Output of a DFT surrogate for real and hypothetical materials

We ran ML-r2SCAN on Na2Ba3O4 (space group R-3m) (at 300 K) and found that its isotopically pure lattice thermal conductivity is 2.25 W/(m K).
When tetragonal MgCd<sub>2</sub>Sb<sub>2</sub> (magnesium cadmium antimonide) (space group P4<sub>2</sub>/nmc, tetragonal) is calculated with ML-r2SCAN, the mean lattice thermal conductivity with one isotope of each element at 300 K by the Boltzmann equation in r2SCAN is 0.67 W/(m K).
We ran ML-r2SCAN on Pb2TiO(AsO4)2 (space group P21/c) and found that its mean lattice thermal conductivity with one isotope of each element at 300 K by the Boltzmann equation in r2SCAN is 1.11 W/(m K).
When cubic Na<sub>3</sub>P (sodium phosphide) (space group Fm-3m, cubic) (at a temperature of 300 K) is calculated with ML-r2SCAN+rVV10, the isotopically pure lattice thermal conductivity is 1.42 W/(m K).
We ran ML-r2SCAN on orthorhombic Cs<sub>2</sub>Ce<sub>2</sub>Te<sub>5</sub> (cesium cerium telluride) (space group Cmce, orthorhombic) and found that its mean lattice thermal conductivity with one isotope of each element at 300 K by the Boltzmann equation in r2SCAN is 0.57 W/(m K).
When triclinic ErLuScS<sub>5</sub> (erbium lutetium scandium sulfide) (space group P1, triclinic) (at a temperature of 300 K) is calculated with ML-r2SCAN, the isotopically pure lattice thermal conductivity is 2.33 W/(m K).
When Ba2AlSiP (space group R32) (at 300 K) is calculated with ML-r2SCAN+rVV10, the isotopically pure lattice thermal conductivity is 2.81 W/(m K).
We ran ML-r2SCAN on monoclinic Cd<sub>15</sub>Zn<sub>16</sub>AlPTe<sub>31</sub> (space group Cm, monoclinic) and found that its mean lattice thermal conductivity with one isotope of each element at 300 K by the Boltzmann equation in r2SCAN is 3.6 W/(m K).
We ran ML-r2SCAN+rVV10 on tetragonal CeSeCl (space group P4/nmm, tetragonal) (at a temperature of 300 K) and found that its isotopically pure lattice thermal conductivity is 3.7 W/(m K).
We ran ML-r2SCAN+rVV10 on In2GeSe5 (space group Cmce) and found that its mean lattice thermal conductivity with one isotope of each element at 300 K by the Boltzmann equation in r2SCAN is 1.19 W/(m K).
We ran ML-r2SCAN+rVV10 on ZnGaGeAs3 (space group C2221) (temperature: 300) and found that its mean lattice thermal conductivity with one isotope of each element at 300 K by the Boltzmann equation in r2SCAN is 22.7 W/(m K).
When AuGeNbO5 (space group P21/c) (at 300 K) is calculated with ML-r2SCAN, the isotopically pure lattice thermal conductivity is 2.31 W/(m K).
We ran ML-r2SCAN on orthorhombic AcTaO<sub>4</sub> (actinium tantalum oxide) (space group Amm2, orthorhombic) (at a temperature of 300 K) and found that its isotopically pure lattice thermal conductivity is 3.8 W/(m K).
We ran ML-r2SCAN+U on monoclinic Ba<sub>2</sub>Sn<sub>3</sub>O<sub>8</sub> (barium tin oxide) (space group C2/m, monoclinic) (at a temperature of 300 K) and found that its isotopically pure lattice thermal conductivity is 6.7 W/(m K).
When tetragonal AcOBr (space group P4/nmm, tetragonal) (at a temperature of 300 K) is calculated with ML-r2SCAN, the isotopically pure lattice thermal conductivity is 4.8 W/(m K).
We ran ML-r2SCAN+U on triclinic NaAgCu<sub>2</sub>O<sub>4</sub> (sodium silver copper oxide) (space group P-1, triclinic) (at a temperature of 300 K) and found that its isotopically pure lattice thermal conductivity is 11.2 W/(m K).
We ran ML-r2SCAN+rVV10 on tetragonal ZnAl<sub>4</sub>As<sub>4</sub>Te (space group I-4, tetragonal) (at a temperature of 300 K) and found that its isotopically pure lattice thermal conductivity is 20.7 W/(m K).
When tetragonal KMg<sub>3</sub>GeAs (space group P4/nmm, tetragonal) (temperature: 300) is calculated with ML-r2SCAN, the mean lattice thermal conductivity with one isotope of each element at 300 K by the Boltzmann equation in r2SCAN is 4.1 W/(m K).
We ran ML-r2SCAN on tetragonal B<sub>2</sub>AsSb (space group P-42c, tetragonal) and found that its mean lattice thermal conductivity with one isotope of each element at 300 K by the Boltzmann equation in r2SCAN is 214 W/(m K).
We ran ML-r2SCAN on triclinic CuZnP<sub>2</sub>O<sub>7</sub> (space group P-1, triclinic) (at a temperature of 300 K) and found that its isotopically pure lattice thermal conductivity is 3.9 W/(m K).
When rhombohedral Gd<sub>10</sub>Lu<sub>3</sub>Sc<sub>3</sub>O<sub>24</sub> (gadolinium lutetium scandium oxide) (space group R-3, rhombohedral) (at a temperature of 300 K) is calculated with ML-r2SCAN, the isotopically pure lattice thermal conductivity is 7.6 W/(m K).
When monoclinic LaNdSiO<sub>5</sub> (space group P2<sub>1</sub>, monoclinic) (at a temperature of 300 K) is calculated with ML-r2SCAN, the isotopically pure lattice thermal conductivity is 2.11 W/(m K).
We ran ML-r2SCAN+U on orthorhombic Na<sub>2</sub>MnI<sub>4</sub> (sodium manganese iodide) (space group Pbam, orthorhombic) (at a temperature of 300 K) and found that its isotopically pure lattice thermal conductivity is 0.55 W/(m K).
We ran ML-r2SCAN on orthorhombic Sc(SO<sub>4</sub>)(OH) (space group Pmmn, orthorhombic) (at a temperature of 300 K) and found that its isotopically pure lattice thermal conductivity is 3.12 W/(m K).
We ran ML-r2SCAN on tetragonal Si<sub>3</sub>GePt<sub>4</sub>O<sub>16</sub> (space group P-4n2, tetragonal) (at a temperature of 300 K) and found that its isotopically pure lattice thermal conductivity is 36 W/(m K).
We ran ML-r2SCAN+rVV10 on Tb2Zn5Si2S8 (space group P-3) and found that its mean lattice thermal conductivity with one isotope of each element at 300 K by the Boltzmann equation in r2SCAN is 1.99 W/(m K).
We ran ML-r2SCAN on monoclinic Sc<sub>2</sub>Zr<sub>2</sub>O<sub>7</sub> (scandium zirconium oxide) (space group C2/m, monoclinic) (temperature: 300) and found that its mean lattice thermal conductivity with one isotope of each element at 300 K by the Boltzmann equation in r2SCAN is 5.6 W/(m K).
We ran ML-r2SCAN+rVV10 on Al2AsP (space group P-4m2) (temperature: 300) and found that its mean lattice thermal conductivity with one isotope of each element at 300 K by the Boltzmann equation in r2SCAN is 70 W/(m K).
We ran ML-r2SCAN+rVV10 on monoclinic Si<sub>2</sub>SSe<sub>2</sub> (space group Cc, monoclinic) and found that its mean lattice thermal conductivity with one isotope of each element at 300 K by the Boltzmann equation in r2SCAN is 1.15 W/(m K).
We ran ML-r2SCAN on monoclinic Pr<sub>3</sub>Ge<sub>4</sub>Sb<sub>3</sub>O<sub>4</sub> (space group C2, monoclinic) and found that its mean lattice thermal conductivity with one isotope of each element at 300 K by the Boltzmann equation in r2SCAN is 3.08 W/(m K).
When orthorhombic Cd<sub>4</sub>PSe<sub>2</sub>I (space group Pmn2<sub>1</sub>, orthorhombic) (temperature: 300) is calculated with ML-r2SCAN+rVV10, the mean lattice thermal conductivity with one isotope of each element at 300 K by the Boltzmann equation in r2SCAN is 1.00 W/(m K).
We ran ML-r2SCAN+rVV10 on hexagonal Rb<sub>3</sub>Te<sub>2</sub>S (space group P-62m, hexagonal) (at a temperature of 300 K) and found that its isotopically pure lattice thermal conductivity is 0.64 W/(m K).